Surrogate-model predictions

When La on Si's site next to Ti on Si's site in 4H-SiC (space group P63mc) is calculated with ML-estimated hybrid DFT (HSE06) (remark: shallow levels aren't counted), the transition level above valence band (0/-1) is 1.05 eV. When Mg on Hf's site next to Sb on Hf's site in HfSiO4 (space group I41/amd) is calculated with ML-predicted hybrid DFT (HSE06), the binding energy (positive if they attract) (Mg_Hf(-2) + Sb_Hf(-2) → Mg_Hf–Sb_Hf(-4)) is -1.1 eV. When Nb migration by the interstitial mechanism in SiGe (space group F-43m) (ordered zinc-blende, charge +4) is calculated with surrogate hybrid DFT (HSE06), the migration barrier is 2.03 eV. When the complex formed by Si-site Hf and Si-site Be (HfSi–BeSi) in low quartz (SiO$_2$) is calculated with surrogate hybrid DFT (HSE06), the binding energy (positive if they attract) (Be_Si(-2) + Hf_Si(0) → Be_Si–Hf_Si(-2)) is 0.26 eV. We ran ML-estimated hybrid DFT (HSE06) on the complex formed by Ga at a substitutional site and Al at a substitutional site (GaSi–AlSi) in Si and found that its binding energy (positive if they attract) (between neutral defects) is 0.6 eV. When the complex formed by N in an interstitial position and N in an interstitial position (N$_{\mathrm{i}}$–N$_{\mathrm{i}}$) in baddeleyite-type HfO$_2$ is calculated with ML-predicted hybrid DFT (HSE06), the binding energy (positive if they attract) (N_i(+2) + N_i(+2) → N_i–N_i(+4)) is -0.1 eV. We ran ML-hybrid DFT (HSE06) on the complex formed by Ga-site Re and Ga-site Al (ReGa–AlGa) in β-Ga$_2$O$_3$ (space group C2/m, monoclinic) and found that its binding energy (positive if they attract) (Al_Ga(0) + Re_Ga(0) → Al_Ga–Re_Ga(0)) is -0.02 eV. When interstitial N diffusion in ZrO$_2$ (space group P2$_1$/c, monoclinic) (monoclinic, q = +1) is calculated with ML-estimated hybrid DFT (HSE06), the migration barrier is 2.6 eV. We ran ML-estimated hybrid DFT (HSE06) on Sn on Al's site next to Ti on Al's site in α-Al2O3 (space group R-3c) and found that its binding energy (positive if they attract) (Sn_Al(-1) + Ti_Al(0) → Sn_Al–Ti_Al(-1)) is 0.5 eV. We ran ML-estimated hybrid DFT (HSE06) on the complex formed by Ga-site Y and Ga-site Cd (YGa–CdGa) in GaN and found that its binding energy (positive if they attract) (Fermi level at the conduction band's bottom) is 0.01 eV. When the complex formed by Fe in an interstitial position and Ga-site Re (Fe$_{\mathrm{i}}$–Re$_{\mathrm{Ga}}$) in GaAs is calculated with ML-hybrid DFT (HSE06), the binding energy (positive if they attract) (Re_Ga(-1) + Fe_i(0) → Re_Ga–Fe_i(-1)) is 0.46 eV. We ran ML-predicted hybrid DFT (HSE06) on the complex formed by Hf-site Y and Hf-site K (YHf–KHf) in ordered Hf$_{0.5}$Zr$_{0.5}$O$_2$ (space group Pc, monoclinic) (long-range-ordered alloy) and found that its binding energy (positive if they attract) (K_Hf(+2) + Y_Hf(0) → K_Hf–Y_Hf(+2)) is 0.14 eV. We ran ML-estimated hybrid DFT (HSE06) on the complex formed by In-site Hf and In-site Ag (HfIn–AgIn) in bixbyite In$_2$O$_3$ (remark: shallow levels aren't counted) and found that its transition level above valence band (+2/+1) is 0.2 eV. When the complex formed by La-site W and La-site Sn (WLa–SnLa) in rhombohedral LaAlO$_3$ is calculated with estimated hybrid DFT (HSE06) (remark: shallow levels aren't counted), the transition level above valence band (+4/+3) is 2.48 eV. When In on Ge's site next to interstitial Cr in diamond-cubic Ge (space group Fd-3m) is calculated with estimated hybrid DFT (HSE06), the binding energy (positive if they attract) (In_Ge(-1) + Cr_i(+2) → In_Ge–Cr_i(+1)) is 0.82 eV. When Ga-vacancy-assisted migration of Ga-site Hf in GaSb (q = -2) is calculated with surrogate DFT (r2SCAN), the migration barrier is 1.91 eV. We ran estimated hybrid DFT (HSE06) on the complex formed by Ga-site Nb and Ga-site Be (NbGa–BeGa) in GaP and found that its binding energy (positive if they attract) (Be_Ga(-1) + Nb_Ga(0) → Be_Ga–Nb_Ga(-1)) is 0.07 eV. We ran surrogate hybrid DFT (HSE06) on Mn on Cd's site next to Zn on Cd's site in zinc-blende CdTe (space group F-43m) and found that its binding energy (positive if they attract) (Mn_Cd(+1) + Zn_Cd(0) → Mn_Cd–Zn_Cd(+1)) is 0.07 eV. We ran estimated DFT (r2SCAN) on Nb migration by the vacancy mechanism in TaC (space group Fm-3m) (rock-salt, on C's site, paired with a vacancy of C) and found that its migration barrier is 4.2 eV. When the complex formed by vanadium in an interstitial position and Zn-site Ca in zinc-blende ZnS is calculated with ML-estimated hybrid DFT (HSE06) (remark: shallow levels aren't counted), the transition level below conduction band (+1/0) is 0.52 eV. When Mg on La's site next to interstitial Ni in hexagonal La2O3 (space group P-3m1) is calculated with ML-hybrid DFT (HSE06) (remark: shallow levels aren't counted), the transition level above valence band (-1/-2) is 5.2 eV. We ran ML-predicted hybrid DFT (HSE06) on the complex formed by In-site Ge and P-site F (GeIn–FP) in InP and found that its binding energy (positive if they attract) (F_P(0) + Ge_In(+1) + 2 e⁻ → F_P–Ge_In(-1)) is 0.89 eV. We ran surrogate hybrid DFT (HSE06) on the complex formed by O-site Se and Si-site Re (SeO–ReSi) in sinoite (Si$_2$N$_2$O) and found that its binding energy (positive if they attract) (Re_Si(-2) + Se_O(0) → Re_Si–Se_O(-2)) is 1.29 eV. We ran surrogate hybrid DFT (HSE06) on Be on Zn's site next to Sn on Zn's site in wurtzite ZnO (space group P63mc) and found that its binding energy (positive if they attract) (Fermi level at the valence band's top) is 0.05 eV. We ran ML-estimated hybrid DFT (HSE06) on interstitial Br diffusion in Y$_3$Al$_5$O$_{12}$ (space group Ia$\bar{3}$d, cubic) (garnet, q = -1) and found that its migration barrier is 1.06 eV. When the complex formed by B-site Na and N-site C (NaB–CN) in BN (space group F$\bar{4}$3m, cubic) is calculated with ML-estimated hybrid DFT (HSE06), the binding energy (positive if they attract) (C_N(-1) + Na_B(-2) → C_N–Na_B(-3)) is -2.46 eV. We ran ML-estimated hybrid DFT (HSE06) on the complex formed by Si-site Lu and Si-site Be (LuSi–BeSi) in beta-Si$_3$N$_4$ (space group P6$_3$/m, hexagonal) and found that its binding energy (positive if they attract) (Be_Si(-1) + Lu_Si(0) → Be_Si–Lu_Si(-1)) is 1.22 eV. When a complex of a rhenium-on-tin substitution and a tellurium-on-oxygen substitution in tetragonal tin(II) oxide is calculated with estimated hybrid DFT (HSE06), the binding energy (positive if they attract) (Fermi level at the conduction band's bottom) is 0.31 eV. We ran ML-predicted DFT (r2SCAN) on Co-vacancy-assisted migration of Co-site As in CoSi$_2$ (space group Fm$\bar{3}$m, cubic) (fluorite-type) and found that its migration barrier is 2.78 eV. We ran ML-DFT (r2SCAN) on Ni-vacancy-assisted migration of Ni-site Ca in NiSi$_2$ (space group Fm$\bar{3}$m, cubic) (fluorite-type) and found that its migration barrier is 3.34 eV. When the complex formed by O in an interstitial position and Ca-site Zr (O$_{\mathrm{i}}$–Zr$_{\mathrm{Ca}}$) in fluorite CaF$_2$ is calculated with surrogate hybrid DFT (HSE06), the binding energy (positive if they attract) (Zr_Ca(+2) + O_i(0) → Zr_Ca–O_i(+2)) is 0.27 eV. When Te on O's site next to Zr on Ge's site in α-quartz GeO2 (space group P3121) is calculated with surrogate hybrid DFT (HSE06) (remark: shallow levels aren't counted), the transition level above valence band (+1/0) is 2.2 eV.